Surrogate-model predictions

P4/mmm FePt(100) on P-3m1 CaMg2As2(0001)
functional: ML-estimated r²SCAN+rVV10
remark: this method failed a lab check: work of separation
work of separation: 2.28 J/m2

film of C2/m Ni₃Sn₄(100) on C222₁ BaNb₂O₆(010)
functional: ML-estimated r²SCAN+rVV10
remark: this method failed a lab check: work of separation
work of separation: 1.02 J/m2

I-42m Cu2HgSiTe4(001) on Pnma LaYO3(100)
functional: ML-estimated r²SCAN+rVV10
work of separation: 0.79 J/m2

film of P2₁/c Pd₇Se₂(001) on I4/mcm Ba₃TiS₅(001)
functional: ML-estimated r²SCAN+rVV10
remark: this method failed a lab check: work of separation
work of separation: 1.24 J/m2

film of C2/m CoGe(100) on Cmcm ZrSi₂(001)
functional: ML-estimated r²SCAN+rVV10
work of separation: 2.93 J/m2

film of P3̄m1 Ta₂C(011̄1) on P6/mmm ZrB₂(112̄0)
functional: ML-estimated r²SCAN+rVV10
work of separation: 4.52 J/m2

film of P4/mmm FePt(001) on I4̄2d ZnGeP₂(100)
functional: ML-estimated r²SCAN+rVV10
remark: this method failed a lab check: work of separation
work of separation: 2.72 J/m2

film of P6/mmm HfB₂(101̄1) on R3̄m Pt₂Te₃(0001)
functional: ML-estimated r²SCAN+rVV10
work of separation: 1.18 J/m2

film of Fm3̄m Ir(100) on P6/mmm ScB₂(112̄0)
functional: ML-estimated r²SCAN+rVV10
work of separation: 5.44 J/m2

film of I4̄2d AgAlS₂(110) on I4̄2d CaGeN₂(110)
functional: ML-estimated r²SCAN+rVV10
work of separation: 1.05 J/m2

film of P4/mmm CoPt(100) on P6₃/mcm Hf₅Ge₃(101̄0)
functional: ML-estimated r²SCAN+rVV10
work of separation: 4.74 J/m2

film of Cmcm Pd₃Te₂(110) on I4/mmm TiH₂(101)
functional: ML-estimated r²SCAN+rVV10
work of separation: 1.69 J/m2

film of Pm3̄m VTc(111) on P4₂/nmc ZrO₂(100)
functional: ML-estimated r²SCAN+rVV10
remark: this method failed a lab check: work of separation
work of separation: 2.54 J/m2

film of P4̄m2 InGaP₂(001) [zincblende (100)] on C2/m Gd₃BiO₃(100)
functional: ML-estimated r²SCAN+rVV10
work of separation: 1.05 J/m2

Ce(111)/Pb-terminated PbTiO₃(100)
functional: ML-estimated r²SCAN+rVV10
remark: this method failed a lab check: a work of adhesion's change between two substrates
work of separation: 1.41 J/m2

film of I4/mmm Li₂CN₂(101) on P3̄m1 ZrS₂(0001)
functional: ML-estimated r²SCAN+rVV10
work of separation: 0.38 J/m2

film of R3̄ BaSnF₆(011̄2) on Cmc2₁ K₂Se₃(110)
functional: ML-estimated r²SCAN+rVV10
work of separation: 0.57 J/m2

R-3 CaMgC2O6(10-14) on I4122 CdAs2(100)
functional: ML-estimated r²SCAN+rVV10
work of separation: 0.57 J/m2

P63/mmc Zr(0001) on P4/mbm Ta3B2(111)
functional: ML-estimated r²SCAN+rVV10
work of separation: 4.53 J/m2

film of I4/mcm Nb₅Si₃(101) on I4/m Nb₅Te₄(100)
functional: ML-estimated r²SCAN+rVV10
work of separation: 1.72 J/m2

P4/mbm Hf3Ge2(110) on Fm-3m Rb2TeCl6(110)
functional: ML-estimated r²SCAN+rVV10
remark: this method failed a lab check: work of separation
work of separation: 1.75 J/m2

film of F4̄3m NbRuSb(110) on R3̄c PrAlO₃(112̄0)
functional: ML-estimated r²SCAN+rVV10
work of separation: 1.8 J/m2

R-3 CaSnO3(01-12) on Pm-3m ScF3(100)
functional: ML-estimated r²SCAN+rVV10
work of separation: 1.51 J/m2

film of Pnnm CrB₄(101) on P4/mmm FeNi(001)
functional: ML-estimated r²SCAN+rVV10
work of separation: 4.49 J/m2